Estimates, from a fitted model

# ML-estimated formation enthalpy [eV/atom]; ML-estimated average volume per atom [Å³]
ThZr2O6 is -3.92 12.94
Fd-3m NpLa2 is -0.01 32.7
Pu2Mo3 is -0.01 18.90
Ba3U3Nb2P2O22 is -3.15 15.68
AmBr3 is -2.00 29.6
UNiO4 is -2.61 12.05
Sn2U is -0.33 25.9
UZr2O6 is -3.74 12.72
ErPaTe4 is -1.16 30.6
Th4Te is -0.51 31.3
UCd is 0.01 24.3